Estimates, from a fitted model

For each compound: ML-estimated melting temperature T_m [K]; ML-estimated enthalpy of formation from the elements [eV per atom]; ML-estimated mean atomic volume [Å³]; ML-estimated Debye temperature [kelvins]; ML-estimated bulk modulus [GPa]
MnO6RhTe: 1470, -1.34, 10.8, 493, 182
MgLi2Cl4 [Pnma, orthorhombic]: 775, -2.16, 19.9, 336, 31.0
Sr7I2F12: 1422, -3.89, 18.5, 287, 56
RuTe0.4S1.52: 1743, -0.62, 16.2, 458, 165
Sn3Os: 1371, -0.06, 22, 258, 110
V5O2 [I4/mmm, tetragonal]: 2037, -1.27, 11.1, 542, 225
Tl3PS3: 641, -0.39, 26, 121, 21.0
BaSO3: 1314, -2.48, 16.1, 295, 52
IrRb2Br6: 757, -1.15, 31, 115, 14.5
CaMg: 990, -0.11, 32, 324, 26.3
Gd2S17: 668, -0.65, 24, 214, 20.2
CaCd: 1104, -0.35, 28, 236, 35.2
Pd8Fe: 1572, -0.09, 14.5, 290, 189
CsBaF3 [Pm-3m]: 1274, -3.64, 23, 226, 37.0
Bi0.07GaSb0.93: 893, -0.20, 29, 260, 57
Ag2Ca5 [C2/c, monoclinic]: 839, -0.21, 34, 207, 26.9
Y3NdKF13: 1296, -4.29, 13.5, 384, 83
Ba12Sb6Pb3Se22S2: 1229, -1.38, 31, 182, 34.5
GaNaS2: 1167, -1.18, 22, 265, 36.0
PbBr4 [C2/c, monoclinic]: 396, -0.55, 36, 101, 11.3
ZnNb2SrCl14: 589, -1.64, 27, 183, 15.1
W5Ta3: 3284, -0.09, 16.6, 328, 269
GdRb3Br6 [Fm-3m, cubic]: 991, -2.10, 40, 131, 14.8
Sr2In2S5: 1382, -1.50, 25, 241, 51
CrCs3SbAs2: 929, -0.54, 39, 126, 14.7
Mo2O8Rb2Zn: 1108, -2.12, 18.5, 243, 27.2
InRbAs: 1029, -0.48, 32, 173, 27.9
CuI2 [P-3m1, trigonal]: 654, -0.22, 32, 132, 17.2
IF: 352, -0.87, 25, 138, 11.7
In2PdS3Br: 1037, -0.71, 24, 194, 31.6
IrAs: 1616, -0.33, 15.7, 290, 201
Sb2Rh3Se2 [C2/m, monoclinic]: 1282, -0.49, 19.0, 250, 103